{"compound": "potassium thallium selenide KTlSe", "space_group": "P4/nmm", "method": "ML-r2SCAN+rVV10 shifted to the HSE06 gap", "predicted energy difference ΔE (absorption onset minus band gap) [eV]": 0.251}
{"compound": "Cs₂Sb₂HfSe₆", "space_group": "C2/m", "method": "ML-r2SCAN+rVV10 shifted to the HSE06 gap", "predicted energy difference ΔE (absorption onset minus band gap) [eV]": 0.220}
{"compound": "Ca2MnSi3As2P7", "space_group": "P-1", "method": "ML-r2SCAN+rVV10 shifted to the HSE06 gap", "predicted energy difference ΔE (absorption onset minus band gap) [eV]": 0.290}
{"compound": "Ga3Te4I", "space_group": "C2", "method": "ML-r2SCAN+rVV10 shifted to the HSE06 gap", "predicted energy difference ΔE (absorption onset minus band gap) [eV]": 0.294}
{"compound": "CuBe₂BS₄", "space_group": "I4̄", "method": "ML-r2SCAN shifted to the HSE06 gap + spin-orbit coupling", "predicted energy difference ΔE (absorption onset minus band gap) [eV]": 0.741}
{"compound": "uranium palladium oxide UPdO₄", "space_group": "C2", "method": "ML-r2SCAN+U shifted to the HSE06 gap", "predicted energy difference ΔE (absorption onset minus band gap) [eV]": 0.145}
{"compound": "Li₂BaSiS₄", "space_group": "I4̄2m", "method": "ML-r2SCAN shifted to the HSE06 gap", "predicted energy difference ΔE (absorption onset minus band gap) [eV]": 1.038}
{"compound": "In₄Ga₂Bi₂Te₁₄S", "space_group": "P2₁2₁2₁", "method": "ML-r2SCAN shifted to the HSE06 gap + spin-orbit coupling", "predicted energy difference ΔE (absorption onset minus band gap) [eV]": 0.106}
{"compound": "TeO(SeO₃)", "space_group": "Ima2", "method": "ML-r2SCAN shifted to the HSE06 gap", "predicted energy difference ΔE (absorption onset minus band gap) [eV]": 0.170}
{"compound": "sodium chloride NaCl", "space_group": "P6₃mc", "method": "ML-r2SCAN shifted to the HSE06 gap", "predicted energy difference ΔE (absorption onset minus band gap) [eV]": 0.000}
{"compound": "Sr₂Ag₄H₈PdF₂", "space_group": "Cm", "method": "ML-r2SCAN shifted to the HSE06 gap", "predicted energy difference ΔE (absorption onset minus band gap) [eV]": 0.557}
{"compound": "copper cadmium iodide CuCd₂I", "space_group": "P2₁/c", "method": "ML-r2SCAN+rVV10 shifted to the HSE06 gap", "predicted energy difference ΔE (absorption onset minus band gap) [eV]": 0.305}